ordered Ge0.25Si0.75 (space group P-4m2, No. 115), Rh atom occupying a Ge lattice site by ML-HSE (remark: further charges may be stable) → transition level above valence band (+1/0) 0.17 eV
Cu2HgSiTe3S (space group Cm), Mg on Cu's site by ML-r2SCAN+rVV10 with HSE06 band edges (remark: further charges may be stable) → transition level above valence band (+1/0) 0.76 eV